formula, space group, case, theory, remark, result
R-3m MgB9N(0001) on P-3m1 SnS2(0001), -, -, ML-r2SCAN+rVV10, this method failed a lab check, work of separation 1.5 J/m2
Ga2VTa3C2, "P3m1, #156", -, ML-DFT (r2SCAN), -, bulk elastic modulus 201 GPa
"amorphous Ge–Te–Se–S (37 at.% Ge, 36 at.% Te, 5 at.% Se and 22 at.% S)", -, -, ML-r2SCAN+rVV10, a learned potential made the glass, formation energy E_f -0.1 eV atom⁻¹
film of LaRh2(110) on BaHBr(001), -, -, ML-r2SCAN+rVV10 with HSE06 band edges, this method failed a lab check, n-type barrier height 1.3 eV
Li5SbS4, "Cmc2_1, #36", -, ML-hybrid DFT (HSE06), -, estimated E_g 2.9 eV
"InAs–GaAsP (18.75% P) heterointerface, pseudomorphic on GaAs(001)", -, -, ML-HSE06+SOC, this method failed a lab check, barrier height for electrons going from InAs to GaAs0.8125P0.1875 0.7 eV
CsTaMoN4, P-3, (0001) surface, ML-r2SCAN+rVV10, -, IP 4.2 eV
MoMn3S2F6, "C2, #5", -, ML-r2SCAN+U and HSE06, -, static k value 10
Nb2Fe2Cu3CaO12, "P1, #1", -, ML-DFT (r2SCAN), without LO-TO splitting, maximum zone-center phonon frequency (no LO-TO splitting) 772 1/cm
CPO4, C2/m, -, ML-r2SCAN+U, -, shear modulus G 19 GPa
Pd8BaP4, "I4/m, #87", -, ML-DFT (r2SCAN), -, bare plasma frequency ω_pl 3.1 eV
BiPt2Zr2As, "Pm, #6", Va_{Zr} center, ML-DD-RSH-CAM, further charges may be stable, donor level (0/+) above E_v 0.1 eV